Surrogate-model predictions

ML-r2SCAN+rVV10 predicts that Pd$_{3}$B(001)/NaHF$_{2}$(11$\bar{2}$0) (remark: this method failed a lab check: work of separation) has a work of separation per unit area of 0.56 J/m². ML-r2SCAN+rVV10 gives Fm-3m K2Se(110) on P-4m2 AlGaAs2(001) [zincblende (100)] a work of separation per unit area of 0.69 J/m².